At the ML-r2SCAN+rVV10 level, Rb₃AsSe₃ (P2₁3) shows an elastic shear modulus of 7.1 GPa.

At the ML-HSE level, glassy Ge₀.₆₄Mg₀.₃₆O₁.₁₇N₀.₃₁ (remark: a learned potential made the glass) shows an estimated Eg (with band tails) of 3.71 eV.

At the ML-r²SCAN level, Sc4Bi3 (I-43d) shows an elastic shear modulus of 35.8 GPa.

At the ML-r²SCAN level, Mn₂NiLa (Cmcm) shows an αV/3 at 300 K of 14.4 ×10⁻⁶ K⁻¹.

According to ML-PBEsol+U, AuKF₃ (P4̄c2) has a static dielectric constant of 8.8.

At the ML-GGA-PBEsol level, Ni₃Cr (Pm3̄m) shows a room-temperature resistivity of 13.6 uOhm cm.

At the ML-r²SCAN level, Ca11Mg9Zn4 (Immm) shows a K0 of 28.6 GPa.

According to an ML model of a dielectric-dependent hybrid + spin-orbit coupling, a PbSnO₃/SrTi₀.₇₅Ge₀.₂₅O₃ heterostructure, pseudomorphic on SrTiO₃(001) (remark: this method failed a lab check) has a VBO (PbSnO₃ relative to SrTi₀.₇₅Ge₀.₂₅O₃) of 0.43 eV.

According to ML-r²SCAN, MnSi3 (Pm-3m) has a plasma energy of 4.54 eV.

At the ML-r²SCAN level, RuYLiH₆(210) (F4̄3m) shows a surface energy per unit area of 0.97 J/m2.

At the ML-r²SCAN level, the (201) surface of MoSb (P213) shows a work function of 4.47 eV.

According to ML-GGA-PBEsol, Co₂MoTi(331) (Fm3̄m) has a surface energy per unit area of 2.58 J/m2.

According to ML-r2SCAN+U, Sr2GdMoO6 (P21/c) has a hole effective mass of 4.4 m₀.

At the ML-r²SCAN level, Mn₆MoTi₅ (Immm) shows a K0 of 126 GPa.

According to ML-r2SCAN+U, W₂AlMnO₈(111̄) (Pc) has an ionization potential (IP) of 5.66 eV.

At the ML model of a learned potential level, amorphous Si53Ti47 oxynitride with 40% N shows a density ρ of 3.41 g/cm³.